Machine-learning estimates, not calculations

Within ML-predicted r²SCAN+rVV10, a fcc Au (110)/rhombohedral InF3 (10-14) junction (remark: this method failed a lab check: work of separation) is found to have a work of separation of 0.8 J/m².